Machine-learning estimates, not calculations

Compound, Theory, Remark, Result
Co₂MnSi(111)/Ni₃Sn₄(201̄), ML-r2SCAN+rVV10, -, ideal work of separation (W_sep) 3.47 J/m²
ThN(100)/Ti₅Si₃(101̄0), ML-r2SCAN+rVV10, -, ideal work of separation (W_sep) 2.97 J/m²
ZnF₂(110) (rutile structure)/In(101) interface, ML-r2SCAN+rVV10, this method failed a lab check: a work of adhesion's change between two substrates, separation work 0.52 J/m²
Bi₂Te₃(0001)/Au₂O₃(100), ML-r2SCAN+rVV10, -, ideal work of separation (W_sep) 0.69 J/m²
Fe₃O₄(100)/Fe₃Al(100), ML-r2SCAN+rVV10, -, ideal work of separation (W_sep) 3.45 J/m²
P63/mmc Cr2AlC(0001) on P4/mmm MnPt(110), ML-r2SCAN+rVV10, -, ideal work of separation (W_sep) 4.84 J/m²
V₃S(110)/AuSn(101̄1), ML-r2SCAN+rVV10, -, ideal work of separation (W_sep) 2.11 J/m²
MgV₂O₆(001)/CaF₂(110), ML-r2SCAN+rVV10, -, ideal work of separation (W_sep) 0.43 J/m²
Ta₂C(011̄1) (anti-CdI2 structure)/Zr(0001) interface, ML-r2SCAN+rVV10, "this method has passed no lab check, and failed one on pairs that react", separation work 4.16 J/m²
BaB₂Se₆(001)/AlInP₂(100) [zincblende (110)], ML-r2SCAN+rVV10, -, ideal work of separation (W_sep) 0.55 J/m²
TaGe₂(101̄0)/YZn(100), ML-r2SCAN+rVV10, -, ideal work of separation (W_sep) 3.06 J/m²
P213 RhSi(110) on Pm-3m FeCo(110), ML-r2SCAN+rVV10, -, ideal work of separation (W_sep) 3.85 J/m²